1. Ta₄YMo₃O₁₂ (P1): ML-r2SCAN+U formation energy -2.6 eV/atom
2. (121) scheelite-type HoVO₄ surface, from the bulk band edges: ML-r2SCAN meta-GGA (remark: 4f levels left out) ionization energy 7.7 eV
3. CdO/In0.3125Al0.6875N on In0.25Al0.75N(10−10): ML-HSE06 + spin-orbit coupling (remark: this method failed a lab check) electron barrier from the first layer into the second 1.2 eV
4. Hg solute in Pd at 500 K: ML-r2SCAN meta-GGA free energy of segregation to grain boundaries -0.2 eV
5. B1 NaI (100) on tetragonal BaTiO₃ (110): ML-r2SCAN+rVV10 with HSE06 band edges valence offset (film less substrate) 1.2 eV
6. ZnBe2SeS2 (Cmc21): ML-r2SCAN meta-GGA electronic permittivity 5.3
7. SiSn (Sn fraction 0.0625)/SiGe (Ge fraction 0.4375) interface, pseudomorphic on Si₀.₂₅Ge₀.₇₅(001): ML-HSE06 + spin-orbit coupling (remark: this method failed a lab check) electron barrier from the first layer into the second 0.2 eV
8. WGe₂/Si (110) metal-semiconductor junction: ML-r2SCAN meta-GGA interface energy 0.9 J/m²
9. La₃MnGaSe₇ (P6₃), selenium diffusing interstitially, path: the easiest: ML-r2SCAN+rVV10 on a learned potential's paths migration barrier 0.3 eV
10. Ga₂Cu₄Ni₅Pd₅ (R-3): ML-r2SCAN, quasi-harmonic to first order mean linear thermal expansion at 300 K by r2SCAN 14 10⁻⁶/K
11. In (101) on an YPO₄ (100) substrate: ML-r2SCAN+rVV10 with HSE06 band edges electron barrier 3.2 eV
12. CsAsS₂ (Pbca), arsenic-on-sulfur antisite (As_S): ML-r2SCAN+rVV10 with HSE06 band edges (remark: further charges may be stable) transition level above valence band (0/-1) 1.3 eV